Values estimated by a neural network for possibly hypothetical materials (not simulated directly).

Calculations on Ni3Zr in R-3m, #166 with ML-DFT-r2SCAN yield a bulk modulus B of 191 GPa.

With ML-r2SCAN+U, we obtain for U6Co3Mo2O22 in P321 a formation enthalpy of -2.9 eV per atom.

With ML-r2SCAN+rVV10, we obtain for 2L-AuAgCl4 (remark: this method failed a lab check) a work of separation of 0.23 J m-2.

With ML-DFT-HSE06, we obtain for BaCaBeAs2 in Cmc21 a predicted E_gap of 0.9 eV.

Calculations on IrPd in Pm-3m with ML-r2SCAN, quasi-harmonic to first order yield a mean linear thermal expansion coefficient at room temperature from r2SCAN of 10 ×10⁻⁶ K⁻¹.

Calculations on a BeF2(10-11)/BaSnO3(100) stack, fit 4 with ML-r2SCAN+rVV10 with HSE06 band edges yield a valence band offset of BeF2 with respect to BaSnO3 of -4.0 eV.

With an ML model of a dielectric-dependent hybrid + spin-orbit coupling, we obtain for β-Al0.75In0.5Ga0.75O3/β-Al1.25In0.5Ga0.25O3 grown on β-Al0.5In0.5GaO3(010) (remark: this method failed a lab check) a conduction band offset of β-Al1.25In0.5Ga0.25O3 with respect to β-Al0.75In0.5Ga0.75O3 of 0.4 eV.

Calculations on Lu2Sr2O5 in C2/m, #12 (T/K = 300) with ML-DFT-r2SCAN yield a κ_lat without phonon-isotope scattering of 7 W m⁻¹ K⁻¹.